Estimated by a model fitted to DFT

With ML-estimated r²SCAN+rVV10, we obtain for Mn5Si3-type Y₅Si₃(0001) covered by hexagonal Ta₂AlC(0001) a work of separation of 3.7 J/m².
With ML-estimated r²SCAN+rVV10, we obtain for hexagonal Sr(0001) covered by TiAl3-type NbGa₃(101) a work of separation of 2 J/m².